A fitted model's guesses for materials that may not exist (not calculations):

When PbZr0.75Ti0.25O3/SrSnO3 on BaTiO3(001) is calculated with an ML model of a dielectric-dependent hybrid + spin-orbit coupling (remark: this method failed a lab check), the band offset CBM(SrSnO₃) − CBM(PbZr₀.₇₅Ti₀.₂₅O₃) is -0.27 eV.